compound, space group, system, theory, remark, result
Ti6CrSn2, P-3, (10-10) surface, ML-r2SCAN, -, γ_surf 1.59 J/m^2
Ge8Se7S, "P-1, no. 2", "hydrogen at an interstitial site, in the growth that favours it most", ML-r2SCAN+rVV10 with HSE06 band edges, further charges may be stable, defect formation energy at mid-gap 1.57 eV